# Predictions of a model fitted to DFT for known or invented materials (not simulated directly)

CdNb2O6 (space group P42/n) by ML-r2SCAN+U (remark: without LO-TO splitting) => highest optical phonon frequency at Γ 882 cm⁻¹
tetragonal UY2Rb2Se6 (space group No. 135) by ML-r2SCANh (remark: without LO-TO splitting) => highest optical phonon frequency at Γ 223 cm⁻¹
NaCaScGeO5 (space group Cmme) by ML-r²SCAN (remark: without LO-TO splitting) => highest optical phonon frequency at Γ 820 cm⁻¹
tetragonal Ca2Cd2Sb2O (space group No. 139) by ML-r2SCAN+rVV10 (remark: without LO-TO splitting) => highest optical phonon frequency at Γ 330 cm⁻¹
orthorhombic Ta2Te (space group No. 57) by ML-r²SCAN (remark: without LO-TO splitting) => highest optical phonon frequency at Γ 214 cm⁻¹
orthorhombic P2O5 (phosphoric anhydride) (space group No. 62) by ML-r2SCAN+U (remark: without LO-TO splitting) => highest optical phonon frequency at Γ 1405 cm⁻¹
monoclinic InSeF (space group No. 14) by ML-r2SCAN+rVV10 (remark: without LO-TO splitting) => highest optical phonon frequency at Γ 384 cm⁻¹
rhombohedral BiNiPSe3 (space group No. 160) by ML-r2SCAN+rVV10 (remark: without LO-TO splitting) => highest optical phonon frequency at Γ 396 cm⁻¹
monoclinic MnFrF4 (space group No. 5) by ML-r2SCAN+U (remark: without LO-TO splitting) => highest optical phonon frequency at Γ 600 cm⁻¹
orthorhombic GaY2SbO7 (space group No. 74) by ML-r²SCAN (remark: without LO-TO splitting) => highest optical phonon frequency at Γ 785 cm⁻¹
NbV3O8 (space group Cmm2) by ML-r2SCAN+U+rVV10 (remark: without LO-TO splitting) => highest optical phonon frequency at Γ 825 cm⁻¹
LaAu2B2 (space group Fddd) by ML-r²SCAN (remark: without LO-TO splitting) => highest optical phonon frequency at Γ 825 cm⁻¹